Estimated by a model fitted to DFT

Formula & Functional & Remark & Work of separation [J/m²] \\
\hline
orthorhombic K2S3 (010) on a tetragonal Zr3GeO8 (001) substrate & estimated r2SCAN+rVV10 & - & 0.6 \\
rhombohedral Ni3S2 (01-12) on a cubic SiGe (110) substrate & estimated r2SCAN+rVV10 & this method failed a lab check: work of separation & 2.8 \\
hexagonal Zr (10-10) on a rhombohedral perovskite PrAlO3 (01-12) substrate & estimated r2SCAN+rVV10 & this method failed a lab check: work of separation & 2 \\
hexagonal Hf (0001) on a cubic CaSe (100) substrate & estimated r2SCAN+rVV10 & this method failed a lab check: work of separation & 1.1 \\
P63/mmc Zr2InN(10-10) on R-3m KHoS2(10-14) & estimated r2SCAN+rVV10 & this method failed a lab check: work of separation & 0.7 \\
Pb(111) on TaN(001) (rock salt structure) & estimated r2SCAN+rVV10 & this method has passed no lab check, and failed one on pairs that react & 1.2 \\
B3 AlSb (100) on a cubic CsF (100) substrate & estimated r2SCAN+rVV10 & - & 0.8 \\
cubic LaS (100) on a hexagonal BN (0001) substrate & estimated r2SCAN+rVV10 & this method failed a lab check: work of separation & 0.4 \\
I4/mmm Pt2Si(100) on Fddd RuGa2(001) & estimated r2SCAN+rVV10 & this method failed a lab check: work of separation & 3.2 \\
marcasite-type NiSb2 (010) on a pyroxene-type BiGaO3 (001) substrate & estimated r2SCAN+rVV10 & this method failed a lab check: work of separation & 0.6 \\
fcc Cu (100) on a rhombohedral Tl2O (0001) substrate & estimated r2SCAN+rVV10 & this method failed a lab check: work of separation & 1.2 \\
orthorhombic CuTe (001) on a cubic Ge (100) substrate & estimated r2SCAN+rVV10 & this method failed a lab check: work of separation & 0.6 \\
pyrite-type PdAs2 (110) on a monoclinic TiS3 (001) substrate & estimated r2SCAN+rVV10 & this method failed a lab check: work of separation & 0.4 \\
trigonal Ta2C (0001) on an orthorhombic V3B4 (112) substrate & estimated r2SCAN+rVV10 & - & 5.3 \\
tetragonal CuAu (110) on an antifluorite Ir2P (111) substrate & estimated r2SCAN+rVV10 & - & 3 \\
Ibam Ba2ZnAs2(010) on Fm-3m PbS(100) & estimated r2SCAN+rVV10 & - & 0.7 \\